Neural-network predictions (not simulated directly):

interface between Bi(0001) and rhombohedral trifluoride-structured AlF3(11−20) by ML-r²SCAN+rVV10 with HSE06 band edges → n-type barrier height 1.52 eV
Ti3Au2Ga (Fm-3m) by ML-r²SCAN → predicted E_gap 0.00 eV
MgSiN2(010) (Pna21)/CuAlS2(101) (I-42d) by ML-r²SCAN+rVV10 with HSE06 band edges → valence-band offset (film minus the substrate) -1.39 eV
amorphous Si48Bi33Te19 oxide by ML-r²SCAN+rVV10 (remark: a learned potential made the glass) → tensile modulus 53 GPa